Neural-network predictions for materials that may not exist (not simulated directly):

ML-HSE06 gives IrSF (P2) an electronic permittivity of 8.1.
ML-HSE06 predicts that BeGaAlTe3Se (P1) has an electronic permittivity of 7.37.
ML-HSE06 gives Bi3LuS6 (P2_1/m, monoclinic) an electronic permittivity of 9.3.
ML-r2SCAN predicts that Ca2Be3Si5N10 (I-4) has an electronic permittivity by r2SCAN of 4.40.